Q: What does ML-r2SCAN+rVV10 give for amorphous Au61Hf39 oxide (remark: a learned potential made the glass)?
A: The Young's modulus (Y) is 82 GPa.

Q: What does ML-r2SCAN and r2SCAN+rVV10 give for Sn2MgCaS4 [R-3m, No. 166]?
A: The high-frequency dielectric constant is 9.

Task: estimate the ML-DFT-r2SCAN result for largely disordered La in contact with amorphous Al2O3 (remark: a learned potential made the glass).
Answer: rigid work of separation 3.7 J/m²

Q: What does ML-r2SCANh give for ScZnCuS3 [R3m, No. 160]?
A: The static ε_r is 13.

Q: What does ML-r2SCAN+rVV10 give for C14H12N2O8 [P-1]?
A: The E_form is -0.4 eV/atom.

Q: What does ML-DFT-r2SCAN give for MnTaO4 [P2/c, No. 13]?
A: The predicted bandgap is 0.7 eV.

Q: What does ML-DFT-r2SCAN give for the (01-1) surface plane of TlGeLaSi3O9 [P-1, No. 2]?
A: The ionization potential is 6.0 eV.

Q: What does ML-DFT-r2SCAN give for melt-quenched amorphous Sc31.5Hf13.5O16.5N38.5 (remark: a learned potential made the glass)?
A: The static dielectric constant is 25.

Q: What does ML-r2SCAN+rVV10 give for C14H8Br2Cl2O2As [P-1]?
A: The valence-band hole effective mass is 6 m0.

Q: What does ML-DFT-r2SCAN give for Ta2Be [I4/mcm]?
A: The ρ(300 K) is 27 μΩ·cm.

Q: What does ML-DFT-r2SCAN give for RbTcN3H [P-1, No. 2]?
A: The electron effective mass is 2.0 m0.

Task: estimate the ML-DFT-HSE06 result for the (10-11) surface plane of Be4LiP3 [R-3m, No. 166] (from the bulk band edges).
Answer: ionization potential 4.3 eV

Q: What does ML-r2SCAN with HSE06 band edges give for the Co_Cd defect in CdCu2SiSeS3 [Cm, No. 8] (remark: further charges may be stable)?
A: The ε(0/1−) − E_v is 1.7 eV.

Q: What does ML-HSE06+SOC give for the Al0.625In0.375P/Al0.1875In0.8125As heterojunction on In0.125Ga0.875As(001) (remark: this method failed a lab check)?
A: The ΔE_v (In0.375Al0.625P relative to In0.8125Al0.1875As) is -0.9 eV.

Q: What does ML-r2SCAN+rVV10 with HSE06 band edges give for Pm-3m HfIr3(100) on P-3c1 Mg4Nb2O9(0001) (remark: this method failed a lab check)?
A: The Schottky barrier to the conduction band is 0.9 eV.

Task: estimate the ML-DFT-r2SCAN result for Au7Pt23Sr13 [Pm-3m, No. 221].
Answer: ρ(300 K) 26 μΩ·cm

Q: What does ML-DFT-r2SCAN give for AlGdZn2O5 [Cmcm, No. 63]?
A: The shear modulus μ is 67 GPa.

Q: What does ML-DFT-r2SCAN give for RbCa2BO3Cl2 [P2, No. 3] (temp. 300 K)?
A: The isotope-pure lattice thermal conductivity (LTC) is 1.3 W m-1 K-1.

Task: estimate the ML-DFT-r2SCAN result for melt-quenched amorphous zirconium-carbon-nitrogen-hydrogen (56 at.% Zr, 15 at.% C, 14 at.% N and 15 at.% H, 2.283 g/cc) (remark: a learned potential made the glass).
Answer: static dielectric constant 17

Task: estimate the ML-HSE06+SOC result for In0.1875Al0.8125Sb/In0.8125Ga0.1875As0.5P0.5 on In0.25Ga0.75As(001) (remark: this method failed a lab check).
Answer: ΔE_c (In0.8125Ga0.1875As0.5P0.5 relative to In0.1875Al0.8125Sb) -0.5 eV

Q: What does ML-DFT-r2SCAN give for the (10-2) surface plane of Gd2B5 [P2_1/c, No. 14]?
A: The surface formation energy is 1.7 J/m².

Task: estimate the ML-DFT-r2SCAN result for melt-quenched amorphous Si23.6Al6.4Ta3.7O66.2 (remark: a learned potential made the glass).
Answer: predicted E_g including tail states 4.0 eV

Q: What does ML-DFT-HSE06 give for the (11-20) surface plane of BiCa3Cl3F6 [P6_3/m, No. 176] (from the bulk band edges)?
A: The ionization potential is 7.9 eV.

Q: What does ML-DFT-HSE06 give for Sb on Se's site in Rb3GePSe7 [P-1] (remark: further charges may be stable)?
A: The ε(1+/0) − E_v is 0.9 eV.